Surrogate-model predictions

hexagonal Ta$_{3}$AlC$_{2}$(0001)/cubic SrSe(100); surrogate r2SCAN+rVV10 (remark: this method failed a lab check: work of separation); work per unit area to separate the interface into two free surfaces: 1.22 J/m²
Pnma ZrPtGe(101) on Pm-3m BaNbO3(100); surrogate r2SCAN+rVV10; work per unit area to separate the interface into two free surfaces: 1.96 J/m²